Machine-learning estimates, not calculations

1. bixbyite In2O3 (Ia-3), Cu on In's site next to N on O's site: ML-HSE06 E$_{bind}$ for (Cu$_\text{In}$–N$_\text{O}$)$^{+4}$ formed from Cu$_\text{In}^{0}$ + N$_\text{O}^{+4}$ (energy cost of separating the pair) 2.8 eV
2. monoclinic gallium(III) oxide, Ga$_\text{i}$–O$_\text{i}$ complex: ML-HSE06 E$_{bind}$ for (Ga$_\text{i}$–O$_\text{i}$)$^{+1}$ formed from Ga$_\text{i}^{+3}$ + O$_\text{i}^{-2}$ (energy cost of separating the pair) 3.6 eV
3. 4H-silicon carbide (P6$_3$mc, no. 186), Te$_\text{Si}$–V$_\text{Si}$ complex: ML-HSE06 E$_{bind}$ for neutral pair from neutral constituents (energy cost of separating the pair) 3.52 eV
4. beta-Si3N4 (P63/m), Li on Si's site next to Sb on Si's site: ML-HSE06 (remark: shallow levels aren't counted) double acceptor level (−1/−2) above E$_v$ 1.99 eV
5. zinc-blende GaAs (F-43m), F on As's site next to interstitial Ni: ML-predicted HSE06 E$_{bind}$ for neutral pair from neutral constituents (energy cost of separating the pair) 0.79 eV
6. alpha-aluminum oxide (R$\bar{3}$c, no. 167), Zr$_\text{Al}$–Cu$_\text{i}$ complex: estimated HSE06 E$_{bind}$ for (Zr$_\text{Al}$–Cu$_\text{i}$)$^{+3}$ formed from Zr$_\text{Al}^{+1}$ + Cu$_\text{i}^{+2}$ (energy cost of separating the pair) -0.69 eV
7. silicon (Si), Ag$_\text{Si}$–N$_\text{Si}$ complex: estimated HSE06 (remark: shallow levels aren't counted) acceptor level (0/−1) above E$_v$ 0.68 eV
8. polar orthorhombic hafnia (Pca2$_1$, no. 29), P$_\text{O}$–Na$_\text{i}$ complex: ML-HSE06 (remark: shallow levels aren't counted) transition level (+2/0) above E$_v$ 2.45 eV
9. α-SnO (P4/nmm), Ti on Sn's site next to interstitial Be: ML-predicted HSE06 E$_{bind}$ for n-type limit, E$_F$ = E$_c$ (energy cost of separating the pair) 0.19 eV
10. 2H-WS2 (P63/mmc), As on W's site next to P on S's site: surrogate HSE06 E$_{bind}$ for E$_F$ = E$_v$ + E$_g$/2 (energy cost of separating the pair) -0.36 eV
11. BN (F-43m), As on B's site next to C on N's site: ML-HSE06 E$_{bind}$ for neutral pair from neutral constituents (energy cost of separating the pair) 4.47 eV
12. 2H-MoS2 (P63/mmc), Li on Mo's site next to Nb on Mo's site: surrogate HSE06 E$_{bind}$ for (Li$_\text{Mo}$–Nb$_\text{Mo}$)$^{0}$ formed from Li$_\text{Mo}^{0}$ + Nb$_\text{Mo}^{-1}$ + h⁺ (energy cost of separating the pair) 0.4 eV
13. alpha-quartz SiO2 (P3221), As on Si's site next to interstitial N: estimated HSE06 E$_{bind}$ for (As$_\text{Si}$–N$_\text{i}$)$^{+3}$ formed from As$_\text{Si}^{+1}$ + N$_\text{i}^{+2}$ (energy cost of separating the pair) -2.21 eV
14. rutile titanium dioxide (P4$_2$/mnm, no. 136), Nb$_\text{Ti}$–Zr$_\text{Ti}$ complex: ML-estimated HSE06 E$_{bind}$ for neutral pair from neutral constituents (energy cost of separating the pair) -0.03 eV
15. TiSi2 (Fddd), Ni migration by the vacancy mechanism, C54, on Si's site, paired with a vacancy of Si: ML-estimated r²SCAN migration barrier 1.11 eV
16. wurtzite GaN (P63mc), In on Ga's site next to a vacancy of Ga: estimated HSE06 E$_{bind}$ for n-type limit, E$_F$ = E$_c$ (energy cost of separating the pair) 0.09 eV
17. aluminum arsenide (AlAs), V$_\text{As}$–H$_\text{i}$ complex: ML-estimated HSE06 (remark: shallow levels aren't counted) acceptor level (0/−1) above E$_v$ 1.75 eV
18. wurtzite AlN (P63mc), Ta on Al's site next to interstitial Be: ML-HSE06 (remark: shallow levels aren't counted) double donor level (+2/+1) above E$_v$ 3.42 eV
19. gallium antimonide (GaSb), diffusion of gallium-site titanium via gallium vacancies, q = -2: surrogate r²SCAN migration barrier 1.78 eV
20. fluorite cerium dioxide, Sr$_\text{Ce}$–Ti$_\text{Ce}$ complex: ML-HSE06 E$_{bind}$ for (Sr$_\text{Ce}$–Ti$_\text{Ce}$)$^{+1}$ formed from Sr$_\text{Ce}^{0}$ + Ti$_\text{Ce}^{+1}$ (energy cost of separating the pair) 0.93 eV
21. carbon (C) (Fd$\bar{3}$m, no. 227), Bi$_\text{C}$–Be$_\text{i}$ complex: ML-predicted HSE06 (remark: shallow levels aren't counted) acceptor level (0/−1) below E$_c$ 0.98 eV
22. rutile SnO2 (P42/mnm), Si on Sn's site next to Te on O's site: ML-HSE06 (remark: shallow levels aren't counted) transition level (+2/0) above E$_v$ 1.47 eV
23. cubic scandia (Ia$\bar{3}$, no. 206), Fe$_\text{Sc}$–Hf$_\text{Sc}$ complex: estimated HSE06 E$_{bind}$ for (Fe$_\text{Sc}$–Hf$_\text{Sc}$)$^{+1}$ formed from Fe$_\text{Sc}^{0}$ + Hf$_\text{Sc}^{+1}$ (energy cost of separating the pair) 0.09 eV
24. germanium (Ge), Fe$_\text{i}$ diffusion, q = +2: ML-estimated r²SCAN migration barrier 0.42 eV